ML-r2SCAN gives NiAs2 in P-6 a cohesive energy with SOC of 3.7 eV atom⁻¹. ML-r2SCAN predicts that Co₆SiNi₂ in C2/m has a cohesive energy with SOC of 4.7 eV atom⁻¹. ML-r2SCAN gives Rb₃TlIn₂O₆ in C2/m a cohesive energy with SOC of 3.6 eV atom⁻¹. ML-r2SCAN+rVV10 gives La₄RhSi₂ in Ima2 a cohesive energy with SOC of 5.2 eV atom⁻¹. ML-r2SCAN predicts that Ba₅SnRhAu₆ in Cmmm has a cohesive energy with SOC of 3.7 eV atom⁻¹. ML-r2SCAN+rVV10 predicts that CsInTe₂ in C2/c has a cohesive energy with SOC of 2.8 eV atom⁻¹. ML-r2SCAN gives KCuPdF₅ in Imma a cohesive energy with SOC of 3.7 eV atom⁻¹. ML-r2SCAN predicts that YbNi₂ in P6₃/mmc has a cohesive energy with SOC of 4.1 eV atom⁻¹. ML-r2SCAN gives Zr₂Cu₂Au in P4/mbm a cohesive energy with SOC of 4.9 eV atom⁻¹. ML-r2SCAN predicts that Mg₈Cu₂Bi in C2/m has a cohesive energy with SOC of 2.1 eV atom⁻¹. ML-r2SCAN+rVV10 predicts that Sr₂₄La₂P₉IrBr₁₂ in C2/m has a cohesive energy with SOC of 3.9 eV atom⁻¹. ML-r2SCAN+rVV10 gives KCuZrTe₃ in P2₁/m a cohesive energy with SOC of 3.9 eV atom⁻¹. ML-r2SCAN predicts that Li₂ZnPd₂Au in Cmmm has a cohesive energy with SOC of 3.2 eV atom⁻¹. ML-r2SCAN predicts that Ag4Mo15Pd12Au13 in P3m1 has a cohesive energy with SOC of 4.5 eV atom⁻¹. ML-r2SCAN+rVV10 gives Sr₃OS₂ in P3̄m1 a cohesive energy with SOC of 5.0 eV atom⁻¹. ML-r2SCAN predicts that La₂Zn₃Sn₃ in Pmmm has a cohesive energy with SOC of 3.1 eV atom⁻¹. ML-r2SCAN predicts that Sn₂HfPt₃ in P3̄m1 has a cohesive energy with SOC of 5.3 eV atom⁻¹. ML-r2SCAN+rVV10 gives CrMn₃Se₈ in R3̄m a cohesive energy with SOC of 3.6 eV atom⁻¹. ML-r2SCAN+rVV10 gives Bi₂Ge₃Te₆ in R3̄m a cohesive energy with SOC of 2.7 eV atom⁻¹. ML-r2SCAN predicts that Mg₄Ni₅Sb₄ in R3m has a cohesive energy with SOC of 3.4 eV atom⁻¹. ML-r2SCAN gives BaIrZn₂ in Cmcm a cohesive energy with SOC of 3.2 eV atom⁻¹. ML-r2SCAN predicts that Mn₂Pt₅Ga in Pbam has a cohesive energy with SOC of 5.0 eV atom⁻¹. ML-r2SCAN predicts that Mn₄CoZn in P4/mcc has a cohesive energy with SOC of 3.3 eV atom⁻¹. ML-r2SCAN gives Sn2AgPd9 in P4/mmm a cohesive energy with SOC of 4.2 eV atom⁻¹. ML-r2SCAN+rVV10 gives C₁₄H₁₄Ir₂Cl₂N₄ in P2₁ a cohesive energy with SOC of 5.0 eV atom⁻¹. ML-r2SCAN+rVV10 gives Ba₂TiS₄ in I4/mmm a cohesive energy with SOC of 5.2 eV atom⁻¹. ML-r2SCAN predicts that NiBi₂ in I4/mcm has a cohesive energy with SOC of 2.6 eV atom⁻¹. ML-r2SCAN gives YNiRhSi₂ in Pmmm a cohesive energy with SOC of 5.6 eV atom⁻¹. ML-r2SCAN gives YCTa₂Ga₂ in P6̄m2 a cohesive energy with SOC of 6.0 eV atom⁻¹. ML-r2SCAN gives Fe₃Ir₇Pt₁₄S₁₈ in P3m1 a cohesive energy with SOC of 4.8 eV atom⁻¹. ML-r2SCAN predicts that YVO₄ in P1̄ has a cohesive energy with SOC of 6.6 eV atom⁻¹. ML-r2SCAN+rVV10 gives V₂BiSbTe₄C₂ in P3m1 a cohesive energy with SOC of 4.0 eV atom⁻¹.